Estimates for ideal, clean interfaces

CoB(001) [Pnma] on a V3S(101) [I-42m] substrate / surrogate r2SCAN+rVV10 / interfacial work of separation 4.39 J/m²
Fm-3m Pt(110) on I4/m Ga2Te5(100) / surrogate r2SCAN+rVV10 (remark: this method failed a lab check: work of separation) / interfacial work of separation 2.34 J/m²
Im-3m Nb(100) on Fm-3m KI(100) / surrogate r2SCAN+rVV10 (remark: this method failed a lab check: work of separation) / interfacial work of separation 0.55 J/m²
RhTe(10-10) [P6_3/mmc] on a Gd2BiO2(001) [I4/mmm] substrate / surrogate r2SCAN+rVV10 / interfacial work of separation 2.29 J/m²
CuS2(100) [Pa-3] on a Sb2S3(100) [Pnma] substrate / surrogate r2SCAN+rVV10 (remark: this method failed a lab check: work of separation) / interfacial work of separation 0.23 J/m²
Ti5Te4(110) [I4/m] on a MgB7(011) [Imma] substrate / surrogate r2SCAN+rVV10 (remark: this method failed a lab check: work of separation) / interfacial work of separation 1.58 J/m²
MgRh2O4(111) [Fd-3m] on a Ba3V2O8(0001) [R-3m] substrate / surrogate r2SCAN+rVV10 / interfacial work of separation 2 J/m²
film of Os(0001) on NaCl(001) / surrogate r2SCAN+rVV10 (remark: this method failed a lab check: a work of adhesion's change between two substrates) / interfacial work of separation 0.45 J/m²
film of Au(001) on tetragonal zirconia-structured HfO2(101) / surrogate r2SCAN+rVV10 (remark: this method failed a lab check: a work of adhesion's change between two substrates) / interfacial work of separation 0.82 J/m²
MgSc2S4(110) [Fd-3m] on a La2Zr2O7(110) [Fd-3m] substrate / surrogate r2SCAN+rVV10 / interfacial work of separation 0.88 J/m²
SrSn(001) [Cmcm] on an AlN(10-10) [P6_3mc] substrate / surrogate r2SCAN+rVV10 (remark: this method failed a lab check: work of separation) / interfacial work of separation 1.18 J/m²
IrSi(010) [Pnma] on a Hf2Ge(112) [I4/mcm] substrate / surrogate r2SCAN+rVV10 / interfacial work of separation 3.7 J/m²
LaSe(100) [Fm-3m] on a Zr2Si(001) [I4/mcm] substrate / surrogate r2SCAN+rVV10 / interfacial work of separation 1.76 J/m²
film of Al3Sc(111) on Al-terminated Ti3AlC2(0001) / surrogate r2SCAN+rVV10 (remark: this method has passed no lab check, and failed one on pairs that react) / interfacial work of separation 2.39 J/m²
MnPt(110) [P4/mmm] on a Pt3Ge2(001) [Pnma] substrate / surrogate r2SCAN+rVV10 / interfacial work of separation 2.77 J/m²
Pm-3m AuZn(110) on Pm-3m TmMg(100) / surrogate r2SCAN+rVV10 / interfacial work of separation 3.08 J/m²